Estimated by a model fitted to DFT

ML-predicted HSE06 run on monoclinic HfO2, one Si atom in place of a host O atom as a nearest neighbour of the F interstitial finished: fixed-charge binding energy for Si_O(+2) + F_i(-1) → Si_O–F_i(+1) = 2.27 eV